Formula & Space group & System & Theory & Result \\
\hline
W3SiN6 & P63/mcm & (0001) surface & ML-RPBE & RPBE ΔE_ads(*O) 0.37 eV \\
NiNb2Ta2 & I4/mmm & (110)-oriented surface & an ML model of the study of adsorption in HSE06 (starting from r²SCAN's structures) & HSE06 adsorption energy of H -1.15 eV \\
La24Mn4Si9Ge3Ru8 & C2 & (10-1) surface & ML-DFT (r2SCAN) & *COOH adsorption energy ΔE from r2SCAN -2.77 eV \\
BiInFe6 & Amm2 & (100)-oriented surface & ML-DFT (r2SCAN) & DFT-r2SCAN adsorption energy of atomic hydrogen -0.54 eV \\
AlIrFeMn & F-43m & (110)-oriented surface & ML-BEEF-vdW, on RPBE's structures & adsorption energy ΔE_ads of CO calculated with the BEEF-vdW functional -1.88 eV \\
ScPt3 & Pm-3m & (111)-oriented surface & ML-DFT (r2SCAN) & *NH3 adsorption energy ΔE from r2SCAN -1.18 eV \\
Zn3Co2Si & Fd-3m & (110)-oriented surface & ML-RPBE & OH adsorption energy (RPBE) -0.45 eV \\
Mo2Zr & Fd-3m & (310)-oriented surface & an ML model of the study of adsorption in HSE06+D4 (starting from r²SCAN's structures) & H adsorption energy (HSE06+D4) -1.20 eV \\